Approximate values: calculated results with some random noise added.

Within the approximate r2SCAN+rVV10 with HSE06 band edges approximation, the n-type Schottky barrier for Pt(111) on SrO-ended SrTiO3(001) (cubic perovskite structure) takes the value about 1.95 eV.
The entry for Sc on β-Ga2O3(010) (remark: this method failed its lab check) records the approximate r2SCAN with HSE06 band edges n-type Schottky barrier as 0.12 eV.
The table lists the approximate r2SCAN with HSE06 band edges n-type Schottky barrier for Ni2In3 on F-terminated diamond(111) (remark: this method failed its lab check) as 0.92 eV.
Turning to a Mo5Si3/O-terminated diamond(100) stack (remark: this method failed its lab check), the approximate r2SCAN with HSE06 band edges n-type Schottky barrier amounts to 2.74 eV.
This section concerns Cu(111) on BN(0001) (layered boron nitride type), whose n-type Schottky barrier in approximate r2SCAN+rVV10 with HSE06 band edges is 2.74 eV.
The n-type Schottky barrier for a NiAl/Ga2AsP(001) stack (remark: this method failed a lab check: a barrier's change between two contacts on one III–V crystal; this method failed a lab check: a barrier's change between two nitrides or other such compounds on Si or Ge), according to approximate r2SCAN with HSE06 band edges, is 1.06 eV.
In approximate r2SCAN+rVV10 with HSE06 band edges, the n-type Schottky barrier associated with tetragonal TaO2(100)/cubic Mg2Sn(111) (remark: this method failed a lab check: a barrier's change between two metals on one substrate) is about -0.20 eV.
Q: What is the approximate r2SCAN with HSE06 band edges n-type Schottky barrier for a Zn/AlN(000-1) stack (remark: this method failed its lab check)? A: about 3.46 eV.
